Estimated by a model fitted to DFT

Compound, Space group, Case, Method, Remark, Result
4H-SiC, P63mc, Mg in place of one Si atom beside Cd substituting for C, ML-predicted HSE06, -, energy released by the reaction Cd_C(0) + Mg_Si(-2) → Cd_C–Mg_Si(-2) 1 eV
polar orthorhombic HfO2, -, N_O-V_Hf pair, ML-predicted HSE06, shallow levels aren't counted, position of the -3/-5 level above the VBM 3.08 eV
rhombohedral LaAlO3, -, Si on Al's site next to interstitial Cl, ML-HSE06, -, pair binding energy for a Fermi level at the valence band's top -0.13 eV
diamond, -, "Cl_C substitution paired with an extra, interstitial sodium atom", estimated HSE06, -, defect-pair binding energy for Cl_C(+2) + Na_i(+1) → Cl_C–Na_i(+3) -1.29 eV
CdTe, F-43m, "B(i) in the -1 charge state, zinc-blende", ML-predicted r2SCAN, -, migration enthalpy 0.76 eV
alpha-Al2O3, R-3c, Re substituting for Al paired with Te at an O site, surrogate HSE06, -, binding energy (positive if they attract) (Re_Al(-2) + Te_O(0) → Re_Al–Te_O(-2)) 1.17 eV
rock-salt MgO, -, single Cd atom replacing Mg and a single K atom replacing Mg side by side, estimated HSE06, -, binding energy for Cd_Mg(+1) + K_Mg(0) → Cd_Mg–K_Mg(+1) 0.41 eV
"Hf0.5Zr0.5O2 in hafnia's polar orthorhombic form, with Hf and Zr in alternate (001) planes", -, Cu_Zr substitution next to zinc substituting for hafnium, estimated HSE06, -, E_B (neutral) 1.1 eV
zinc-blende SiGe, F-43m, "substitutional antimony on the silicon sublattice next to a chromium interstitial, an ordered alloy", estimated HSE06, -, stabilization energy of the pair in Sb_Si(+1) + Cr_i(0) → Sb_Si–Cr_i(+1) 0.15 eV
2H-MoS2, -, Ca on Mo's site next to Y on Mo's site, ML-HSE06, shallow levels aren't counted, energy of the 0/-1 transition above the valence band top 0.18 eV
zinc-blende GaAs, -, nearest-neighbor pair of Zr replacing a Ga atom and O on the As site, surrogate HSE06, shallow levels aren't counted, position of the +2/0 level above the VBM 0.44 eV
zinc-blende InP, F-43m, complex of a single Ni interstitial and a single Be interstitial at nearest-neighbour separation, ML-estimated HSE06, -, binding energy (positive if they attract) (between neutral defects) 0.45 eV
fluorite CaF2, -, nearest-neighbor pair of an O_i interstitial and a Be_i interstitial, ML-estimated HSE06, shallow levels aren't counted, ε(+1/0) referenced to the valence band edge 3.37 eV
wurtzite AlN, P63mc, complex of In replacing an Al atom and a vacant N site, surrogate HSE06, -, energy released by the reaction In_Al(0) + v_N(-2) → In_Al–v_N(-2) 1.68 eV
wurtzite GaN, -, first-neighbour pair formed by one Ti atom in place of a host Ga atom and H at an interstitial site, ML-HSE06, -, binding energy of the +2 complex -0.26 eV
hexagonal La2O3, -, As_La-N_O pair, ML-predicted HSE06, -, binding energy (positive if they attract) (As_La(0) + N_O(-1) → As_La–N_O(-1)) 0.85 eV